Li2AgNbS4 (space group Pmn21, #31) by ML-r²SCAN and HSE06 → ε_inf 4.8
film of Ni(111) on CeO2(111) (fluorite type) by ML-r²SCAN+rVV10 with HSE06 band edges → φBn 0.8 eV
Nd3TaO7 (space group Cmcm, #63) by ML-r2SCAN → ΔEf -3.6 eV atom⁻¹
PtTe2 monolayer/Au(100) by ML-r²SCAN+rVV10 with HSE06 band edges (remark: this method failed a lab check) → φBn 0.8 eV
Ba24Pd3Pt9O4 (space group Cmc21, #36) by ML-r2SCAN → ΔEf -1.0 eV atom⁻¹
ReO3/ZnO(000-1) by ML-r²SCAN with HSE06 band edges (remark: this method failed a lab check) → φBn 2.2 eV
C12H18Dy2N2NiO20 (space group P-1, #2) by ML-r²SCAN+U+rVV10 → bulk elastic modulus 33 GPa
CrSn4GeRh2 (space group R3, #146) by ML-r2SCAN → rigidity modulus 39 GPa
monoclinic BiVO4(010) on SiC(110) [F-43m] by ML-r²SCAN+rVV10 (remark: this method failed a lab check) → ideal work of separation 2.4 J m-2
Nb2O5 (space group Cc) by ML-r²SCAN+U → εs 41
GeSi4Se6 (space group F-43m) by ML-r2SCAN → electronic dielectric permittivity εel (r2SCAN meta-GGA) 6.8
Zr2N2Po (space group Immm, #71) by ML-r2SCAN → hole effective mass mh* 0.32 m0
YZrVFeF13 (space group P21/m), at 300 K by ML-r²SCAN+U → lattice thermal conductivity without isotope scattering 2.0 W/(m K)
La2Rh3GaAs4 (space group P-4m2, #115) by ML-r2SCAN → predicted energy gap 0.0 eV
Ni(001) on IrO2(110) (rutile structure) by ML-r²SCAN+rVV10 (remark: this method failed a lab check) → ideal work of separation 3.1 J m-2
RuPt2 (space group Immm, #71), (031)-oriented surface by ML-r2SCAN → surface energy per unit area 2.0 J m-2
Ba2Sr2InAg9Au4 (space group Fmmm, #69) by ML-r2SCAN → plasma frequency 3.9 eV
MgBi2S4 (space group Fd-3m), interstitial S, in the growth that favours it most by ML-r²SCAN with HSE06 band edges (remark: further charges may be stable) → energy of defect formation with the Fermi level at the gap centre 1.1 eV
Ni5(SO3)4Cl2 (space group P-1, #2), at 300 K by ML-r²SCAN+U → lattice thermal conductivity without isotope scattering 2.3 W/(m K)
CuS2 on diamond(111) by ML-r²SCAN with HSE06 band edges (remark: this method failed a lab check) → φBn 3.8 eV
Si0.33As0.2Sb0.06S0.41 glass by ML-r²SCAN+D3 (remark: a learned potential made the glass) → energy of formation per atom -0.3 eV atom⁻¹
CaRh3 (space group C2/m, #12), (010)-oriented surface by ML-r2SCAN → surface energy per unit area 1.7 J m-2
InGaAs (In fraction 0.125)/InGaAs (In fraction 0.1875) heterojunction, coherently strained to (001)-oriented GaAs by ML-HSE06+SOC (remark: this method failed a lab check) → ΔEv (In0.125Ga0.875As relative to In0.1875Ga0.8125As) 0.0 eV
WSi2N4 monolayer/Co(0001) by ML-r²SCAN+rVV10 with HSE06 band edges (remark: this method failed a lab check) → φBn 1.0 eV
Al (aluminium), single rhenium impurity atom by ML-r2SCAN → heat of solution with respect to the pure elemental solute -0.9 eV
amorphous Ga86Sc8Y6 oxide by ML-HSE06 (remark: a learned potential made the glass) → predicted gap with tail states 4.3 eV
LaPt5/InAlP2(110) by ML-r2SCAN → specific interface energy γi 0.2 J m-2
cubic K2S(110) covered by cubic CoSi(100), coincidence cell 2 by ML-r²SCAN+rVV10 with HSE06 band edges (remark: this method failed a lab check) → φBn 1.0 eV
amorphous Y74Sr20Ni6 oxide by ML-r²SCAN with HSE06's shift (remark: a learned potential made the glass; this method failed a lab check) → predicted band gap energy by the Tauc method 4.5 eV
ZnAl2Te4 (zinc aluminum telluride) (space group Pmn21, #31) by ML-r²SCAN+rVV10 (remark: without LO-TO splitting) → highest-frequency Γ mode without LO–TO splitting 353 1/cm
film of Pb(001) on LiYF4(112) (scheelite type) by ML-r²SCAN+rVV10 with HSE06 band edges → φBn 3.8 eV
RbVZn2NiF11 (space group C2/c, #15) by ML-HSE06 → ε_inf 2.3